Output of a DFT surrogate for real and hypothetical materials

ML-r2SCAN+rVV10 gives B27C73 glass (2.006 g/cc) (remark: a learned potential made the glass) a formation energy of 0.49 eV/atom.